Machine-learning estimates, not calculations

We ran estimated r²SCAN+rVV10 on rhombohedral PdCoO$_2$(01$\bar{1}$2) grown on antiperovskite Ti$_3$InN(100) and found that its ideal work of separation (W$_{sep}$) is 3.6 J/m2.
We ran estimated r²SCAN+rVV10 on monoclinic SrGa$_4$O$_7$(100) grown on tetragonal tin dioxide (101) and found that its ideal work of separation (W$_{sep}$) is 2.22 J/m2.
We ran estimated r²SCAN+rVV10 on cubic aluminum phosphide (100) grown on monoclinic Bi$_2$In$_4$S$_9$(001) and found that its ideal work of separation (W$_{sep}$) is 1.09 J/m2.
We ran estimated r²SCAN+rVV10 on cubic Mo$_3$Ge(110) grown on tetragonal Cu$_2$ZnSiTe$_4$(110) (remark: this method failed a lab check: work of separation) and found that its ideal work of separation (W$_{sep}$) is 2.66 J/m2.
We ran estimated r²SCAN+rVV10 on 1T-PtTe$_2$(0001) grown on tetragonal zirconia(101) (remark: this method failed a lab check: work of separation) and found that its ideal work of separation (W$_{sep}$) is 0.39 J/m2.
When Pm-3m PdCu3(111) on Fm-3m K2Pt(111) is calculated with estimated r²SCAN+rVV10 (remark: this method failed a lab check: work of separation), the ideal work of separation (W$_{sep}$) is 1.45 J/m2.
When F-43m ZnSe(110) on P-3m1 CaI2(0001) is calculated with estimated r²SCAN+rVV10, the ideal work of separation (W$_{sep}$) is 0.17 J/m2.
When orthorhombic SrNbO$_3$(100) grown on orthorhombic strontium zirconate (001) is calculated with estimated r²SCAN+rVV10 (remark: this method failed a lab check: work of separation), the ideal work of separation (W$_{sep}$) is 2.88 J/m2.
We ran estimated r²SCAN+rVV10 on orthorhombic dicalcium silicide (100) grown on rhombohedral RbNdSe$_2$(10$\bar{1}$4) and found that its ideal work of separation (W$_{sep}$) is 0.87 J/m2.
When hexagonal cadmium(10$\bar{1}$1) grown on trigonal Ti$_3$O(0001) is calculated with estimated r²SCAN+rVV10, the ideal work of separation (W$_{sep}$) is 2.85 J/m2.
We ran estimated r²SCAN+rVV10 on tetragonal Mn$_2$Au(103) grown on monoclinic CuAl(11$\bar{2}$) and found that its ideal work of separation (W$_{sep}$) is 2.54 J/m2.
When B2 YAg(110) grown on hexagonal YGa$_2$(11$\bar{2}$0) is calculated with estimated r²SCAN+rVV10, the ideal work of separation (W$_{sep}$) is 2.31 J/m2.